Estimates from a network trained on simulations for possibly hypothetical materials

Calculations on Al1 Bi2 La6 (P-62m) with ML-r²SCAN yield a Young's modulus of 56 GPa.

Calculations on O7 Sc2 V2 (Fd-3m) with ML-DFT-LDA yield a Young's modulus of 263 GPa.

With ML-GGA-PBEsol, we obtain for Ag12Sn2BiPt (Pm-3) a Young's modulus of 75 GPa.

With ML-r²SCAN, we obtain for Ga1 Mn2 Pt4 Zn1 (Amm2) a Young's modulus of 170 GPa.

Calculations on Co1 Ga1 Ge6 S1 (Amm2) with ML-r²SCAN yield a Young's modulus of 135 GPa.

Calculations on Cd3 Rh1 Y10 (Pmmm) with ML-GGA-PBEsol yield a Young's modulus of 68 GPa.

With ML-r²SCAN, we obtain for Al1 Os6 Sc6 Si1 Y4 (P21/m) a Young's modulus of 119 GPa.

Calculations on Ca1 Mn2 Y1 Zn2 (P-3m1) with ML-r²SCAN yield a Young's modulus of 84 GPa.